Learned estimates of DFT results for real and hypothetical materials (not calculations):

We ran ML-HSE06 on LaMgCsTe3 (space group Cc, #9) and found that its predicted band gap is 2.6 eV.
When Cs3Mg4SiAs4P (space group I212121) is calculated with ML-r2SCAN and r2SCAN+rVV10, the ε(0) is 11.
We ran ML-HSE06 on the (0001) face of Lu2O2CN2 (space group P-3m1, #164) (from the bulk band edges) and found that its valence band maximum below the vacuum level is 6.9 eV.
When La2SiCl2 (space group P-3m1, #164) is calculated with ML-r2SCAN+rVV10, the hole effective mass is 1.9 m_e.
When vanadium dissolved at low concentration in Zr (space group P63/mmc, #194) is calculated with ML-r²SCAN, the heat of solution ΔH_sol from the pure element is 0.6 eV.
We ran ML-r²SCAN on IrNb on amorphous HfO2 with 2 O/nm² between them (remark: a learned potential made the glass) and found that its rigid work of separation is 3.7 J/m^2.
We ran ML-r²SCAN on platinum dissolved at low concentration in Ir (space group Fm-3m, #225) and found that its heat of solution ΔH_sol from the pure element is 0.3 eV.
We ran ML-r2SCAN+rVV10 on the (010) surface of CdTiS3 (space group Pna21) and found that its valence band maximum below the vacuum level is 6.4 eV.
We ran an ML model of the study of adsorption in HSE06+D4 (starting from r2SCAN's structures) on the (10-10) surface of MgCrO4 (space group P3121) and found that its E_ads of OH (HSE06+D4) is 1.8 eV.
When Rb4YNp3S8 (space group R-3m) is calculated with ML-r2SCAN+rVV10, the ΔEf is -2.0 eV per atom.
When Ce2ThO6 (space group Immm) is calculated with ML-r²SCAN, the electronic part of the relative permittivity (εel) is 6.0.
We ran ML-r2SCAN with HSE06 band edges on the dimolybdenum boride/gallium antimonide (001) interface (remark: this method failed a lab check) and found that its n-type Schottky barrier height is 0.4 eV.
When the trigonal silicon ditelluride (10-10)/monoclinic Ba2Bi2O5(011) contact is calculated with ML-r2SCAN+rVV10 with HSE06 band edges (remark: this method failed a lab check), the n-type Schottky barrier height is 1.8 eV.
We ran ML-r²SCAN on amorphous silica covered by Co3La (remark: a learned potential made the glass) and found that its rigid work of separation is 1.8 J/m^2.
When Dy2SrS4 (space group I41/amd, #141) is calculated with ML-HSE06, the ΔEf is -2.3 eV per atom.
We ran an ML model of a learned potential on amorphous Si0.49Al0.46Ti0.05O1.24N0.35 and found that its density is 2.7 g cm⁻³.
We ran ML-r²SCAN on Sn2In4Na2Se3S4 (space group P-1, #2) (remark: without LO-TO splitting) and found that its ω_max(Γ) is 273 1/cm.
When SnSr4Ge (space group C2/c, #15) is calculated with ML-r²SCAN, the predicted band gap is 0.0 eV.
We ran ML-r2SCAN+rVV10 on the marcasite-type copper diselenide (101)/bcc lithium(100) interface (remark: this method failed a lab check) and found that its work per unit area to separate the interface into two free surfaces is 2.9 J/m^2.
When La2TeO6 (space group P212121, #19) is calculated with ML-r²SCAN, the electronic dielectric permittivity εel (r2SCAN meta-GGA) is 3.9.
When a magnesium-for-indium substitution (Mg_In) in In2Te3 (space group I41md, #109) is calculated with ML-r2SCAN+rVV10 with HSE06 band edges (remark: further charges may be stable), the (0/1-) thermodynamic transition level above the valence band edge is 0.3 eV.
We ran ML-r2SCAN with HSE06's shift on amorphous In60Hf40 oxide (remark: a learned potential made the glass; this method failed a lab check) and found that its predicted Tauc bandgap Eg is 3.2 eV.
When Hf20Sc3Mn16Fe (space group Imm2) is calculated with ML-r²SCAN (remark: without LO-TO splitting), the ω_max(Γ) is 280 1/cm.
When SrMg3C4O12 (space group P3, #143) is calculated with ML-r²SCAN, the G is 46 GPa.